Properties predicted by machine learning (not simulated directly)

1. interface between Rh3Fe and HfSiO4: ML-r2SCAN meta-GGA (remark: a learned potential made the glass) unrelaxed W_ad 0.99 J/m²
2. rhombohedral H8 K5 Rb3(0001) surface (R-3m), from the bulk band edges: ML-HSE06 hybrid DFT ionisation energy 3.54 eV
3. trigonal Lu2 N3 Y1 (P-3m1), Te substituting for N: ML-HSE06 hybrid DFT (remark: further charges may be stable) (0/+) CTL above the VBM 1.07 eV
4. tetragonal As1 B1 Si2(110) surface (I-42d): ML-r²SCAN+rVV10 surface energy σ 1.74 J/m²
5. tetragonal Ag2 Hg1 S4 Si1 (I-42m), Cr substituting for Si: ML-HSE06 hybrid DFT (remark: further charges may be stable) (0/+) CTL above the VBM 0.12 eV
6. triclinic O12 Pb1 Sc2 Se4 (P-1), V_Pb migration, ion charge: 2, path: the easiest: ML-r²SCAN on a learned potential's paths migration barrier E_m 1.53 eV
7. orthorhombic Ga5 Ni5 Y2 (Immm): ML-r2SCAN meta-GGA ω_p 3.80 eV
8. Ba3Na6Ag2Te12Pd6Au (P63/m): ML-r2SCAN meta-GGA predicted E_g 0.00 eV
9. monoclinic Al1 Nb1 O3(001) surface (C2/m), from the bulk band edges: ML-HSE06 hybrid DFT ionisation energy 5.38 eV
10. Ω-U2Mo(10-11) surface: ML-r²SCAN+rVV10 work function 3.90 eV
11. monoclinic Fe1 Ni6 Ti2(26-1) surface (C2/m): ML-r2SCAN meta-GGA work function 4.50 eV
12. LiGa(111)/monoclinic Al2O3(100): ML-r²SCAN+rVV10 (remark: this method failed a lab check) W_sep 0.53 J/m²
13. K0.5Ag0.5TaO3/La0.5Bi0.5ScO3 heterojunction (substrate: KNbO3(001)): an ML model of a dielectric-dependent hybrid with spin–orbit coupling (remark: this method failed a lab check) electron barrier from K0.5Ag0.5TaO3 into La0.5Bi0.5ScO3 0.95 eV
14. orthorhombic Cl1 Ir1 O3 Sm1 (Pnma), at 300 kelvin: ML-r2SCAN meta-GGA monoisotopic lattice thermal conductivity 4.4 W/(m K)
15. triclinic Al1 Ga2 Ge1 Pd2 Zn1 (P1): ML-r2SCAN meta-GGA ω_p 5.26 eV
16. orthorhombic Dy1 In3 Mg2(131) surface (Cmmm): ML-RPBE *CO adsorption energy ΔE from RPBE -0.78 eV